{"formula": "Cl-doped Ta at 600 K", "xc": "ML-DFT (r2SCAN)", "ΔG_seg (bulk → GB) [eV]": -1.94}
{"formula": "PtSb(10-10)/Mg2GeSe4(210) (I-4) junction", "xc": "ML-r2SCAN+rVV10", "remark": "this method failed a lab check", "work of separation [J/m2]": 0.59}
{"formula": "Pd impurity in HCP Co at T = 600 K", "xc": "ML-DFT (r2SCAN)", "ΔG_seg (bulk → GB) [eV]": -0.26}
{"formula": "Bi2Ge3O9", "sg": "No. 176", "xc": "ML-DFT (r2SCAN)", "orientation-averaged linear expansion coefficient α(300 K) [ppm/°C]": 5.0}